Learned estimates of DFT results for materials that may not exist (not first-principles results).

ML-DFT-r2SCAN run on Tl3AlBi4 (P-43m) finished: estimated band gap E_g = 0.00 eV